| Crystal | Space group | Theory | R at the reflectance dip [%] |
|---|---|---|---|
| Ra6GaP6 | R-3m | ML-r²SCAN | 21 |